Estimated by a model fitted to DFT

crystal  functional  remark  work of separation W_sep [J/m²]
PdCoO₂ (0001)/YPt₃ (100) junction  estimated r²SCAN+rVV10  -  4.14
AlSb (100)/hexagonal MoTe₂ (0001) junction  estimated r²SCAN+rVV10  -  0.31
Pm-3n Nb3Ge(100) on C2/c BiVO4(010)  estimated r²SCAN+rVV10  this method failed a lab check: work of separation  2.74
Ti₂C (100)/Ti (0001) junction  estimated r²SCAN+rVV10  -  3.76
P63/mcm Sc5Si3(0001) on Pm-3m MgAu(111)  estimated r²SCAN+rVV10  -  3
Ag (110)/YF₃ (010) junction  estimated r²SCAN+rVV10  this method failed a lab check: work of separation  0.42
PdTe (0001)/RuAl (100) junction  estimated r²SCAN+rVV10  -  3.57
SiC (100) [F4̄3m]/YInO₃ (101̄0) junction  estimated r²SCAN+rVV10  -  4.18